Estimates, from a fitted model

For each compound: ML-estimated thermal conductivity [W/(m K)]; ML-estimated bulk modulus B [gigapascals]; ML-estimated volume per atom [Å³]
LaCoSeO is 2.55, 75, 18.15
Ti0.3Mn0.7 is 9.5, 138, 13.19
CuCo$_{1.55}$Sn$_{0.45}$S$_4$ is 2.94, 98, 16.51
KBiF4 is 1.03, 42.3, 16.07
Cu0.55Ag0.4In0.75Cr0.25Te2 is 1.03, 39.6, 29.7
HfNiSb is 11.0, 131, 17.40
Cs$_5$SiHO$_5$ is 0.56, 25.2, 22.8
Pr$_{0.95}$Er$_{0.05}$TlTe$_2$ [R$\bar{3}$m] is 0.82, 30.2, 35.2